Task: estimate the ML-r2SCAN and r2SCAN+rVV10 result for RbLu<sub>3</sub>MgBeS<sub>7</sub> (space group Cmcm, No. 63).
Answer: ion-clamped dielectric constant 4.89

Q: What does ML-r2SCAN meta-GGA give for KAsPAuF12 (space group Cc)?
A: The ε<sub>∞</sub> (r2SCAN) is 2.09.